Source of all values: a machine-learned model estimating the named method's output, not calculations or measurements. Some random noise has been added.

The ML-predicted r2SCAN+rVV10 functional places the work of separation (relaxed, with the impurity staying on whichever surface gives the lower energy) for Ni(111) bonded to X2 oxyorthosilicate-structured Y$_2$SiO$_5$($\bar{1}$11) with 9.2e14 O atoms per square centimetre in between (remark: this method failed a lab check: a work of adhesion's change between two substrates) at about 1.12 J/m^2.
This section concerns Ag(111) on Mo-terminated CuAl2-structured Mo$_2$B(001) with N impurities at 4.4e14 cm⁻² where the two meet (remark: not checked against measurements), whose relaxed separation work in ML-predicted DFT (r2SCAN) is 1.5 J/m^2.
Entry for Tl(0001) deposited over 9.8 atoms of B per square nanometre on TaN-terminated ε-Fe2N-structured Ta$_2$N(11$\bar{2}$1) (remark: this method has passed no lab check, and failed one on pairs that react): ML-predicted r2SCAN+rVV10 work of adhesion (energy per area to part the interface into relaxed surfaces, leaving the impurity where the energy is lower) = about 1.65 J/m^2.
For the work of adhesion (energy per area to part the interface into relaxed surfaces, leaving the impurity where the energy is lower) of the Cu(001)/Ta-terminated aluminium diboride-structured TaB$_2$(0001) junction incorporating 1.4e15 Al atoms per square centimetre (remark: this method has passed no lab check, and failed one on pairs that react), ML-predicted r2SCAN+rVV10 yields 3.81 J/m^2.
In the case of Tl(0001) on scheelite-structured BaWO$_4$(001) with 8.7e14 Mn atoms per square centimetre trapped beneath the film (remark: this method failed a lab check: a work of adhesion's change between two substrates), the relaxed separation work from ML-predicted r2SCAN+rVV10 is about 0.37 J/m^2.
The ML-predicted r2SCAN+rVV10 functional places the relaxed work of adhesion for the Mo(110)/Mo-terminated cubic perovskite-structured SrMoO$_3$(001) boundary decorated with 1.00 ML of C (remark: this method has passed no lab check, and failed one on pairs that react) at about 1.7 J/m^2.
At the ML-predicted r2SCAN+rVV10 level, the relaxed work of separation (cost per unit area of detaching the film, with the impurity on the more favourable face) for a film of Cu(001) on TiO2-terminated cubic perovskite-structured BaTiO$_3$(001) with 11.3 atoms/nm² of O at the interface (remark: this method failed a lab check: a work of adhesion's change between two substrates) is about 0.62 J/m^2.
The ML-predicted DFT (r2SCAN) prediction for the relaxed adhesion energy (work per area to split the interface, minimized over which surface keeps the impurity) of a layer of Sr(001) on a substrate of BaO-terminated cubic perovskite-structured BaZrO$_3$(001) with an amount of C equivalent to 1.81 ML sandwiched between them (remark: not checked against measurements) is about 0.76 J/m^2.
